These calculated values have been blurred a little, so none is exact

With approximate HSE06, we obtain for Ga on Zr's site next to Ti on Zr's site in monoclinic ZrO2 (remark: the host may rearrange around Ga_Zr–Ti_Zr(+1); the host may rearrange around Ga_Zr(+1)) a charge-conserving binding energy for Ga_Zr(+1) + Ti_Zr(0) → Ga_Zr–Ti_Zr(+1) of 0.22 eV.
Calculations on the nearest-neighbour configuration of an interstitial F atom and one Si atom in place of a host Ga atom in wurtzite GaN with approximate HSE06 (remark: F_i can rearrange into a lower defect) yield a E_B (neutral) of 3.23 eV.
With approximate HSE06, we obtain for Mg on the Ga site next to a missing Ga atom in zinc-blende GaP (remark: Mg_Ga–v_Ga can rearrange into a lower defect; v_Ga can rearrange into a lower defect) an energy released by the reaction Mg_Ga(-1) + v_Ga(-3) → Mg_Ga–v_Ga(-4) of -0.53 eV.
Calculations on the Li_Be substitutional defect adjacent to a single F atom replacing O in wurtzite BeO with approximate HSE06 yield a charge-neutral pair binding energy of 8.96 eV.
Calculations on Ag on Zn's site next to a vacancy of Zn in wurtzite ZnO with approximate HSE06 yield a binding energy (positive if they attract) (between neutral defects) of 0.22 eV.
Calculations on an Al vacancy beside Be substituting for Al in wurtzite AlN with approximate HSE06 (remark: Be_Al–v_Al can rearrange into a lower defect; v_Al can rearrange into a lower defect) yield a binding energy for Be_Al(-1) + v_Al(-1) → Be_Al–v_Al(-2) of 0.15 eV.
Calculations on the Mg_Hf-Nb_Hf complex in monoclinic HfO2 (space group P21/c) with approximate HSE06 yield a charge-neutral pair binding energy of 2.64 eV.
Calculations on Mg on Hf's site next to Ta on Hf's site in HfZrO4 (space group Pc) (an ordered alloy) with approximate HSE06 yield a complex binding energy for total charge -2 of 0.42 eV.
Calculations on substitutional Ge on the In sublattice paired with N in place of one O atom in cubic In2O3 with approximate HSE06 (remark: the host may rearrange around Ge_In–N_O(+5); Ge_In–N_O(+5) may not be converged) yield a pair binding energy at total charge +5 of -0.53 eV.
Calculations on a nearest-neighbor pair of substitutional Mg on the C sublattice and Ge substituting for C in diamond with approximate HSE06 yield a binding energy of the pair in charge state +1 of 1.84 eV.
With approximate HSE06, we obtain for C in place of one Si atom next to a Mg_Si substitution in β-Si3N4 (space group P63/m) a E_B (neutral) of 2.95 eV.
Calculations on the 1NN complex of an extra Cu atom between lattice sites with substitutional Al on the Si site in diamond cubic Si (space group Fd-3m) with approximate HSE06 yield a binding energy (positive if they attract) (between neutral defects) of 1.63 eV.
Calculations on a complex of fluorine replacing an oxygen atom and a hydrogen interstitial in rutile GeO2 (space group P42/mnm) with approximate HSE06 yield an association energy for F_O(+1) + H_i(+1) → F_O–H_i(+2) of -0.48 eV.
Calculations on P on Si's site next to interstitial O in 4H-SiC with approximate HSE06 yield a binding energy of the +1 complex of 0.38 eV.
Calculations on the Al_Si substitutional defect next to the C_Si substitutional defect in α-quartz SiO2 with approximate HSE06 yield a charge-neutral pair binding energy of 1.04 eV.
Calculations on the nearest-neighbour configuration of Y at a site normally held by Al and Si on the Al sublattice in α-Al2O3 with approximate HSE06 yield a binding energy of the -1 complex of 0.74 eV.
With approximate HSE06, we obtain for the nearest-neighbour pair of one C atom in place of a host N atom and a vacant B site in BN (space group F-43m) (remark: C_N–v_B can rearrange into a lower defect) a binding energy (positive if they attract) (C_N(-1) + v_B(0) → C_N–v_B(-1)) of 0.98 eV.
With approximate HSE06, we obtain for a nearest-neighbor pair of N at an O site and substitutional F on the O sublattice in A-type La2O3 (remark: the host may rearrange around F_O–N_O(+6); F_O–N_O(+6) may not be converged; the host may rearrange around N_O(+5); N_O(+5) may not be converged) a charge-conserving binding energy for F_O(+1) + N_O(+5) → F_O–N_O(+6) of -0.44 eV.
With approximate HSE06, we obtain for a complex of a N atom occupying an O site and Na replacing a Mg atom in MgO (space group Fm-3m) a binding energy associated with N_O(0) + Na_Mg(-1) → N_O–Na_Mg(-1) of 0 eV.
Calculations on a single Ti atom replacing Ga and Ge on the Ga sublattice on neighbouring sites in β-Ga2O3 with approximate HSE06 yield a binding energy (positive if they attract) (Ge_Ga(+1) + Ti_Ga(0) → Ge_Ga–Ti_Ga(+1)) of -0.12 eV.
Calculations on N on Se's site next to Ta on W's site in 2H-WSe2 (space group P63/mmc) with approximate HSE06 yield an energy lowering upon pairing, N_Se(0) + Ta_W(-1) + h⁺ → N_Se–Ta_W(0) of 0.56 eV.
With approximate HSE06, we obtain for the W-on-Mo substitution and H at an interstitial site on neighbouring sites in 2H-MoS2 a fixed-charge binding energy (q = 0) of -0.3 eV.
Calculations on O occupying one F site in the first coordination shell of one F atom in an interstitial position in CaF2 (space group Fm-3m) with approximate HSE06 yield a binding energy in the neutral charge state of 2.11 eV.
With approximate HSE06, we obtain for a single F atom replacing O paired with the Al_Ti substitutional defect at nearest-neighbour distance in rutile TiO2 (remark: sensitive to the host's soft mode) a pair binding energy (Al_Ti(-1) + F_O(0) → Al_Ti–F_O(-1)) of 0.25 eV.